Compound & Symmetry & Method & Result \\
\hline
GaHf$_3$Ag$_2$ & Cmme & ML-r2SCAN, quasi-harmonic to first order & average linear CTE at 300 K (r2SCAN) 10.8 ×10⁻⁶ K⁻¹ \\
Sn6Mo6W3N23O2 & P42/mmc & ML-r2SCAN, quasi-harmonic to first order & average linear CTE at 300 K (r2SCAN) 5.0 ×10⁻⁶ K⁻¹ \\
Al$_2$CoSiO$_6$ & Pnma & ML-r²SCAN & average linear thermal expansion coefficient at 300 K 6.2 ×10⁻⁶ K⁻¹ \\
Y$_4$N$_3$Br & P3m1 & ML-r2SCAN, quasi-harmonic to first order & average linear CTE at 300 K (r2SCAN) 9.5 ×10⁻⁶ K⁻¹ \\
HfNp$_3$PdO$_{12}$ & P1 & ML-r2SCAN, quasi-harmonic to first order & average linear CTE at 300 K (r2SCAN) 4.8 ×10⁻⁶ K⁻¹ \\
V$_5$As$_4$ & P4mm & ML-r²SCAN & average linear thermal expansion coefficient at 300 K 11.1 ×10⁻⁶ K⁻¹ \\
Ca6Bi7O16 & I-43d & ML-r²SCAN & average linear thermal expansion coefficient at 300 K 11.4 ×10⁻⁶ K⁻¹ \\
CuAuAl & I4mm & ML-r2SCAN, quasi-harmonic to first order & average linear CTE at 300 K (r2SCAN) 16.4 ×10⁻⁶ K⁻¹ \\
La4Al7Ga3Sn2 & P63/mmc & ML-r²SCAN & average linear thermal expansion coefficient at 300 K 13.5 ×10⁻⁶ K⁻¹ \\
Nd$_3$Zn$_{11}$Ga$_2$ & R$\bar{3}$c & ML-r2SCAN, quasi-harmonic to first order & average linear CTE at 300 K (r2SCAN) 17.6 ×10⁻⁶ K⁻¹ \\
Zr$_8$ThP$_6$ & Fm$\bar{3}$m & ML-r2SCAN, quasi-harmonic to first order & average linear CTE at 300 K (r2SCAN) 7.5 ×10⁻⁶ K⁻¹ \\
Ti$_2$AlN & P6$_3$/mmc & ML-r²SCAN & average linear thermal expansion coefficient at 300 K 7.4 ×10⁻⁶ K⁻¹ \\
Hf$_9$Sc$_4$Ti$_5$N$_8$ & Imma & ML-r2SCAN, quasi-harmonic to first order & average linear CTE at 300 K (r2SCAN) 6.4 ×10⁻⁶ K⁻¹ \\
Sr$_2$CaRuO$_6$ & I4/m & ML-r2SCAN, quasi-harmonic to first order & average linear CTE at 300 K (r2SCAN) 9.8 ×10⁻⁶ K⁻¹ \\
Hf$_2$V & I4/mmm & ML-r²SCAN & average linear thermal expansion coefficient at 300 K 7.8 ×10⁻⁶ K⁻¹ \\
BaGaON & Pca21 & ML-r²SCAN & average linear thermal expansion coefficient at 300 K 10.1 ×10⁻⁶ K⁻¹ \\
LiSrLaO3 & Pccn & ML-r²SCAN & average linear thermal expansion coefficient at 300 K 14.1 ×10⁻⁶ K⁻¹ \\
Mo$_3$Cr$_3$Sn$_2$ & Ia$\bar{3}$d & ML-r2SCAN, quasi-harmonic to first order & average linear CTE at 300 K (r2SCAN) 10.0 ×10⁻⁶ K⁻¹ \\
ZrLa$_4$C$_4$ & P$\bar{3}$m1 & ML-r2SCAN, quasi-harmonic to first order & average linear CTE at 300 K (r2SCAN) 8.9 ×10⁻⁶ K⁻¹ \\
In$_2$Ge$_5$Rh$_3$ & P$\bar{3}$m1 & ML-r²SCAN & average linear thermal expansion coefficient at 300 K 13.4 ×10⁻⁶ K⁻¹ \\
Y2Ir2Si2B & C2/m & ML-r2SCAN, quasi-harmonic to first order & average linear CTE at 300 K (r2SCAN) 7.4 ×10⁻⁶ K⁻¹ \\
Mg$_2$InGa$_2$FeO$_8$ & R3m & ML-r2SCAN, quasi-harmonic to first order & average linear CTE at 300 K (r2SCAN) 5.9 ×10⁻⁶ K⁻¹ \\
Ca$_5$Al$_4$Si$_6$ & P6$_3$/mcm & ML-r²SCAN & average linear thermal expansion coefficient at 300 K 12.0 ×10⁻⁶ K⁻¹ \\
LaY & Cccm & ML-r²SCAN & average linear thermal expansion coefficient at 300 K 10.9 ×10⁻⁶ K⁻¹ \\